# Values estimated by a neural network (not calculations)

We ran ML-r²SCAN on La$_2$Ce$_2$Zn$_2$Ga$_2$H$_4$S$_9$ (space group P$\bar{1}$) and found that its r2SCAN electronic dielectric constant is 6.15.
We ran ML-HSE06 on SrSO3 (space group P21/m) and found that its optical dielectric constant is 2.90.
When AlAsSe$_3$S (space group P1) is calculated with ML-HSE06, the optical dielectric constant is 6.00.
We ran ML-HSE06 on Sr$_5$Li$_2$Nb$_4$O$_{17}$ (space group P$\bar{3}$m1) and found that its optical dielectric constant is 4.06.
We ran ML-HSE06 on Ca$_3$TeS$_6$ (space group R$\bar{3}$) and found that its optical dielectric constant is 5.15.
When Nd$_4$TeSe$_5$ (space group P2$_1$/m) is calculated with ML-r²SCAN, the r2SCAN electronic dielectric constant is 7.99.
We ran ML-r2SCAN+U and HSE06 on Ba2RuSbO6 (space group Fm-3m) and found that its optical dielectric constant is 5.31.
When Sr$_3$Ce$_2$ZrP$_6$ (space group C2/m) is calculated with ML-r2SCANh, the optical dielectric constant is 12.8.
We ran ML-r2SCAN+U and HSE06 on Sr$_2$GeO$_3$ (space group P3) and found that its optical dielectric constant is 3.62.
When In$_4$B$_6$O$_{15}$ (space group R3) is calculated with ML-r2SCAN0, the optical dielectric constant is 2.73.
When C2N2Po (space group I4/mmm) is calculated with ML-r²SCAN, the optical dielectric constant is 5.21.
When NiGaMo$_2$O$_8$ (space group P1) is calculated with ML-r²SCAN, the optical dielectric constant is 6.48.
We ran ML-HSE06 on KYSiS$_4$ (space group P2$_1$) and found that its optical dielectric constant is 4.16.
When CdGaAsSe (space group Pna2$_1$) is calculated with ML-r²SCAN, the optical dielectric constant is 9.0.
We ran ML-HSE06 on In$_2$SeS (space group P3m1) and found that its optical dielectric constant is 6.46.
When ScVO3 (space group R-3) is calculated with ML-r2SCAN+U and HSE06, the optical dielectric constant is 4.73.